{"compound": "La8MgAl7O24", "space_group": "Pm-3m", "method": "ML-r²SCAN", "bulk modulus B0 [GPa]": 203}
{"compound": "Ca8Sb4H2O", "space_group": "I4/mmm", "method": "ML-r²SCAN", "bulk modulus B0 [GPa]": 47}